AsNiU (Pnma, No. 62) / ML-r2SCAN / Fermi-level spin polarization magnitude: 13 %